Estimates, from a fitted model

# ML-estimated formation enthalpy [eV per atom]; ML-estimated thermal conductivity [W/m·K]; ML-estimated Young's modulus [gigapascals]; ML-estimated melting point [K]
tantalum copper sulfide (TaCuS) is -0.63 3.85 150 1570
gold iodide (AuI3) (#14) is -0.06 0.71 18 499
thulium hydride (TmH3) is -0.63 7.2 140 1401
BaSnCl6 is -1.85 0.92 25 760
Ga2Pd intermetallic is -0.51 54 74 976
MgSn intermetallic is -0.20 61 43 782
In21Zn8 intermetallic is -0.03 65 35 446
Zn4Rh is -0.32 26.9 140 1118
potassium manganese fluoride (KMnF5) is -2.73 1.66 33 768
CsYF4 is -3.98 1.89 50 1190
barium silver oxide (BaAg2O2) is -1.30 1.11 57 1410
Nb3Ga0.6Sn0.4 is -0.21 9.0 160 1976
K3WS3N is -1.07 1.11 22 969
rubidium sodium yttrium chloride (Rb2NaYCl6) is -2.45 0.95 27 1023
Cu6Ge5 is -0.02 37.3 120 810
CrC6S6 (#62) is 0.25 3.61 17 613
manganese aluminum oxide (MnAl4O7) is -3.25 6.1 170 2000
KRb2HfHF8 is -3.30 0.85 34 849
H6FeSO7 is -1.26 1.77 50 608
Zn3Se2O9 is -1.26 3.22 71 1016
TiCd3Br6Cl4 is -1.27 0.54 23 587
K3NdB6O12 is -2.77 2.06 56 1179
H3GaN2 (#136) is -0.35 11.0 62 759
RbPO2Cl2 is -2.11 0.96 19 571
Mg1.8Al0.2Cu intermetallic is -0.11 56 90 889
Mg24Ta5 intermetallic is 0.08 25.6 76 1043
silver selenide (AgSe) is -0.10 2.35 30 867
Y3SbO3 is -3.12 2.25 120 2116
Ti2OPt (#221) is -1.74 10.7 220 2035
tungsten oxide (W3O8) is -2.11 30.6 280 1884
Tb2Ge2Se7 is -1.14 1.05 54 1256
PFe5 is -0.20 12.2 160 1372